monoclinic MgZnCd<sub>4</sub>In<sub>2</sub>S<sub>9</sub> in No. 11 was studied in ML-r²SCAN+rVV10, where its predicted band gap equals 1.83 eV. Within ML-r2SCAN, the trigonal InHf<sub>3</sub>N<sub>2</sub> (20-21) surface in No. 164 is found to have a surface energy per unit area of 1.68 J/m2.